Estimates from a network trained on simulations for known or invented materials (not calculations).

Er5Si3 on Ga2AsSb(001) by ML-r2SCAN → interface energy -0.75 J/m²